Estimates, from a fitted model

# ML-estimated polycrystalline bulk modulus [GPa]
Dy0.5Ho0.5 | 41.1
Ge1 Se3 Tl1 | 22.1
TiCuO3 | 90
Pd2Mo3C | 289
CaCu2.92O0.08B0.48 | 89
indium monoxide | 93
magnesium monohydride | 43.4
selenium hexafluoride | 6.9